amorphous Zr61W21Y18 oxide by ML-r²SCAN with HSE06's shift (remark: a learned potential made the glass; this method failed a lab check) -> estimated optical band gap Eg from the Tauc plot 4.29 eV
amorphous Ta62N38 oxide by ML-r²SCAN with HSE06's shift (remark: a learned potential made the glass; this method failed a lab check) -> estimated optical band gap Eg from the Tauc plot 4.13 eV
amorphous Al-Si-O-N (cation ratio Al:Si = 51:49, N/(N+O) = 0.2) by ML-r²SCAN with HSE06's shift (remark: a learned potential made the glass; this method failed a lab check) -> estimated optical band gap Eg from the Tauc plot 5.61 eV
amorphous TaSe (atomic ratio Ta:Se = 30:70) by ML-r²SCAN with HSE06's shift (remark: a learned potential made the glass; this method failed a lab check) -> estimated optical band gap Eg from the Tauc plot 1.93 eV
amorphous NbAlHfOx (Nb:Al:Hf = 37:32:31) by ML-r²SCAN with HSE06's shift (remark: a learned potential made the glass; this method failed a lab check) -> estimated optical band gap Eg from the Tauc plot 4.37 eV
amorphous Ni88Zr12 oxide by ML-r²SCAN with HSE06's shift (remark: a learned potential made the glass; this method failed a lab check) -> estimated optical band gap Eg from the Tauc plot 4.12 eV
amorphous barium lanthanum oxide (La/(Ba+La) = 0.06) by ML-r²SCAN with HSE06's shift (remark: a learned potential made the glass; this method failed a lab check) -> estimated optical band gap Eg from the Tauc plot 3.47 eV
amorphous B-Sc-Al-O-N (cation ratio B:Sc:Al = 52:39:9, N/(N+O) = 0.15) by ML-r²SCAN with HSE06's shift (remark: a learned potential made the glass; this method failed a lab check) -> estimated optical band gap Eg from the Tauc plot 4.96 eV